Estimates from a network trained on simulations for materials that may not exist (not simulated directly):

Ga$_2$FeNi$_9$Ge$_2$ (space group P-4m2, #115) | ML-r2SCAN meta-GGA | ε$_2$^inter(0.75 eV): 58
indium (101)–B-ended aluminium diboride-structured yttrium diboride (0001) interface | ML-r2SCAN+rVV10 (remark: this method failed a lab check) | wetting angle θ: 2 °